Surrogate-model predictions for possibly hypothetical materials:

HfTaMo (Imma) was studied in ML-DFT (r2SCAN), where its bare plasma frequency ω_pl equals 4.47 eV. Pt7Al2Sn (I4/mmm, No. 139) was studied in ML-DFT (r2SCAN), where its bare plasma frequency ω_pl equals 3.99 eV. Ti3SnAsW6 (P-3m1) was studied in ML-DFT (r2SCAN), where its bare plasma frequency ω_pl equals 3.05 eV. Nd4Ga8Pd3Pt9 (Fmmm, No. 69) was studied in ML-DFT (r2SCAN), where its bare plasma frequency ω_pl equals 3.29 eV. Zr3YCo8P8 (P4/mmm, No. 123) was studied in ML-DFT (r2SCAN), where its bare plasma frequency ω_pl equals 3.05 eV. Within ML-DFT (r2SCAN), Ga3Sn5 (P4/mmm, No. 123) is found to have a bare plasma frequency ω_pl of 9.34 eV. ordered Sr4In0.5Ga0.5Ge (Ia-3, No. 206) was studied in ML-DFT (r2SCAN), where its bare plasma frequency ω_pl equals 1.27 eV. Sr2MgIn (Fm-3m, No. 225) was studied in ML-DFT (r2SCAN), where its bare plasma frequency ω_pl equals 4.10 eV. U5Si4 (P41212) was studied in ML-DFT (r2SCAN), where its bare plasma frequency ω_pl equals 1.19 eV. Within ML-DFT (r2SCAN), Y10Ga3Sn2N (P4/mmm, No. 123) is found to have a bare plasma frequency ω_pl of 1.59 eV. Within ML-DFT (r2SCAN), CuNiSe4 (P2_1/c, No. 14) is found to have a bare plasma frequency ω_pl of 2.72 eV. Within ML-DFT (r2SCAN), YVSb3 (Pbcm) is found to have a bare plasma frequency ω_pl of 3.08 eV.